{"compound": "amorphous Sc2O3-HfO2 (36.1 mol% Sc2O3, balance HfO2)", "method": "ML-r2SCAN+rVV10", "remark": "a learned potential made the glass", "density ρ [g cm⁻³]": 6.8}
{"compound": "rhombohedral Sr3Mn2O8", "space_group": "#166", "method": "ML-r²SCAN", "K0 [GPa]": 92}